Ca3LaO4 (P21/m) was studied in ML-r²SCAN (remark: without LO-TO splitting), where its highest Γ-point phonon frequency equals 473 cm^-1.
Within ML-r²SCAN, magnesium zirconium trioxide (R3c) (remark: without LO-TO splitting) is found to have a highest Γ-point phonon frequency of 742 cm^-1.
Y3ScB4C2S8 (I-42d) was studied in ML-r²SCAN (remark: without LO-TO splitting), where its highest Γ-point phonon frequency equals 1157 cm^-1.
Within ML-r²SCAN, Rb2Sn(IO3)6 (R-3) (remark: without LO-TO splitting) is found to have a highest Γ-point phonon frequency of 826 cm^-1.
Within ML-HSE06, Sr2HfZrO6 (Fm-3m) (remark: without LO-TO splitting) is found to have a highest Γ-point phonon frequency of 857 cm^-1.
Within ML-r2SCAN+rVV10, Cs9Na3Co2S8 (R3m) (remark: without LO-TO splitting) is found to have a highest Γ-point phonon frequency of 310 cm^-1.
Within ML-r²SCAN, Mg9ZnIn5Ag6Ge3 (Pm-3m) (remark: without LO-TO splitting) is found to have a highest Γ-point phonon frequency of 241 cm^-1.
Within ML-r2SCAN+rVV10, Al3Te4 (R-3m) (remark: without LO-TO splitting) is found to have a highest Γ-point phonon frequency of 333 cm^-1.
CsDy2Cu3S5 (P-1) was studied in ML-r2SCAN+rVV10 (remark: without LO-TO splitting), where its highest Γ-point phonon frequency equals 341 cm^-1.
Within ML-r2SCAN+rVV10, Ge2SeS (R3m) (remark: without LO-TO splitting) is found to have a highest Γ-point phonon frequency of 340 cm^-1.
C10H6CuN4CoS4 (P4_2/mmc) was studied in ML-r2SCAN+U+rVV10 (remark: without LO-TO splitting), where its highest Γ-point phonon frequency equals 3336 cm^-1.
Within ML-r2SCAN+rVV10, CsHo10BeS8 (I4/m) (remark: without LO-TO splitting) is found to have a highest Γ-point phonon frequency of 393 cm^-1.
Sr2HoWO6 (P2_1/c) was studied in ML-r2SCAN+U (remark: without LO-TO splitting), where its highest Γ-point phonon frequency equals 802 cm^-1.
TeAu14S14O51 (Pba2) was studied in ML-r2SCAN+rVV10 (remark: without LO-TO splitting), where its highest Γ-point phonon frequency equals 1304 cm^-1.
Within ML-r2SCAN+rVV10, Au2O(SO3)2 (Pba2) (remark: without LO-TO splitting) is found to have a highest Γ-point phonon frequency of 1173 cm^-1.
Within ML-r²SCAN, Co2Si2N3H3F5 (C2/c) (remark: without LO-TO splitting) is found to have a highest Γ-point phonon frequency of 3642 cm^-1.
Within ML-r²SCAN, YTlO2S (P4mm) (remark: without LO-TO splitting) is found to have a highest Γ-point phonon frequency of 508 cm^-1.
Within ML-r²SCAN, Cs2Al2O(PO4)2 (P-1) (remark: without LO-TO splitting) is found to have a highest Γ-point phonon frequency of 1206 cm^-1.
Zr2CdC (R-3m) was studied in ML-r²SCAN (remark: without LO-TO splitting), where its highest Γ-point phonon frequency equals 546 cm^-1.
Within ML-r²SCAN, Sr2Be3O4Cl2 (I4/mcm) (remark: without LO-TO splitting) is found to have a highest Γ-point phonon frequency of 1028 cm^-1.
CsKS (Pnma) was studied in ML-r2SCAN+rVV10 (remark: without LO-TO splitting), where its highest Γ-point phonon frequency equals 193 cm^-1.
Within ML-PBEsol+U, Ra3ZnIrO6 (C2/c) (remark: without LO-TO splitting) is found to have a highest Γ-point phonon frequency of 607 cm^-1.
Within ML-r²SCAN, WY2Ni (Cmcm) (remark: without LO-TO splitting) is found to have a highest Γ-point phonon frequency of 223 cm^-1.
Within ML-r²SCAN, W2NiP3 (Cm) (remark: without LO-TO splitting) is found to have a highest Γ-point phonon frequency of 437 cm^-1.